Surrogate-model predictions.

ML-r²SCAN+rVV10 with HSE06 band edges run on In2AlAs3 (I-4m2, #119), As vacancy, in the growth that favours it most (remark: further charges may be stable) finished: defect formation energy at mid-gap = 1.9 eV
an ML model of the study of a defect (r²SCAN+rVV10, against HSE06's band edges) run on ordered In0.125Al0.875Sb (C2, #5), H interstitial (remark: further charges may be stable) finished: mid-gap defect formation energy in the most favourable chemical-potential limit = 1.6 eV
ML-r²SCAN with HSE06 band edges run on Ba7Zr(AlO3)6 (R-3, #148), substitutional K impurity at the Ba site, in the growth that favours it most (remark: further charges may be stable) finished: defect formation energy at mid-gap = -0.3 eV
ML-r²SCAN with HSE06 band edges run on RuGe (P213, #198), substitutional C impurity at the Ge site, in the growth that favours it most (remark: further charges may be stable) finished: defect formation energy at mid-gap = 2.6 eV